Surrogate-model predictions

chromium tetraboride (100) on cubic cadmium selenide (100) / ML-r²SCAN+rVV10 (remark: this method failed a lab check: work of separation) / work of separation: 2.2 J m-2
cubic hafnium oxide (110) on Sr$_4$P$_2$O(001) / ML-r²SCAN+rVV10 / work of separation: 0.9 J m-2
Fm-3m NdTe(100) on Fm-3m SrSe(100) / ML-r²SCAN+rVV10 (remark: this method failed a lab check: work of separation) / work of separation: 0.9 J m-2
TmTl(111) on lead iodide (0001) / ML-r²SCAN+rVV10 (remark: this method failed a lab check: work of separation) / work of separation: 1.1 J m-2